Sn3Mn4Ba2Si (P-4m2, tetragonal) by ML-DFT-r2SCAN => ε″ (interband, 3 eV) 12.3
PdZn8YCa5 (P4/mmm, tetragonal) by ML-DFT-r2SCAN => ε″ (interband, 3 eV) 7.67